| formula | symmetry | case | method | remark | result |
|---|---|---|---|---|---|
| 1L SnS2 on a Cd (0001) electrode | - | - | ML-r2SCAN+rVV10 with HSE06 band edges | this method failed a lab check | electron Schottky barrier 0.1 eV |
| KSbS2 | C2/c | Mn-for-K substitution | ML-HSE06 hybrid DFT | further charges may be stable | charge-state transition level (0/-) referenced to the VBM 1.9 eV |
| LaGeBO5 stillwellite | P31 | - | ML-r2SCAN meta-GGA | - | electronic part of the relative permittivity (ε_el) 3.5 |
| potassium beryllium niobium selenide KBeNbSe4 | I-4 | (100) face | ML-r2SCAN meta-GGA | - | ionization energy 6.2 eV |
| In(NH3)Cl3 | P-1 | - | ML-r2SCAN and r2SCAN+rVV10 | - | electronic part of the relative permittivity (ε_el) 2.9 |
| InGaAs2 (001) [zincblende (100)]/SrWO4 (001) heterointerface | - | - | ML-r2SCAN+rVV10 with HSE06 band edges | - | valence band lineup (InGaAs2 measured from SrWO4) 4.7 eV |
| glassy B2O3–Ta2O5–BaO (42.7 mol% B2O3, 39.1 mol% Ta2O5, 18.2 mol% BaO) | - | - | ML-r2SCAN+rVV10 | a learned potential made the glass | dens. 5.4 g/cm³ |
| lithium uranium oxide Li2UO4 | I4/mmm | - | ML-r2SCAN meta-GGA | without LO-TO splitting | highest optical phonon frequency at Γ 730 1/cm |
| ZnGeN2 (010)/BP (110) heterointerface | - | - | ML-r2SCAN+rVV10 with HSE06 band edges | - | valence band lineup (ZnGeN2 measured from BP) -1.7 eV |
| yttrium tantalum sulfide YTa4S8 | Cmce | - | ML-r2SCAN meta-GGA | - | average linear thermal expansion coefficient at 300 K 8 ppm/K |
| glassy Al2O3–GeO2 (50.4 mol% Al2O3, 49.6 mol% GeO2) | - | - | ML-r2SCAN+rVV10 | a learned potential made the glass | energy of formation from the elements -2.7 eV/atom |
| 1L InSe on a Mo (110) electrode | - | - | ML-r2SCAN+rVV10 | - | energy per unit area to separate the interface into unrelaxed slabs 4.1 J/m^2 |
| CuHgO(SO4) | C2/c | - | ML-r2SCAN meta-GGA | - | electronic part of the relative permittivity (ε_el) 4.0 |
| Cr(110) on SiC(110) (zinc blende structure) | - | - | ML-r2SCAN+rVV10 with HSE06 band edges | - | electron Schottky barrier 0.5 eV |
| Se9I | P3121 | (10-10) face | ML-r2SCAN+rVV10 | - | ionization energy 5.4 eV |
| cerium yttrium hydride Ce2YH6 | I4/mmm | - | ML-HSE06 hybrid DFT | - | predicted VBM–CBM gap 0.0 eV |